ML-r²SCAN+rVV10 gives a PrH2 (111) (Fm-3m)/W (110) (Im-3m) junction, fit 3 (remark: this method failed a lab check) a work of separation of 2.55 J/m².